Values estimated by a neural network for possibly hypothetical materials (not calculations):

formula  symmetry  case  functional  filled surface-state position with respect to the VB maximum [eV]
(001)-oriented WK2Cl4F2 surface  C2/m  -  ML-r²SCAN+U  0.19
SrCO3  Pnma  (001) surface  ML-r²SCAN  0.22
CoCrF5 (cobalt chromium fluoride)  Immm  (010) surface  ML-r²SCAN+U  0.8
BiCoPdO4 (bismuth cobalt palladium oxide)  Imma  (001) surface  ML-r²SCAN  0.17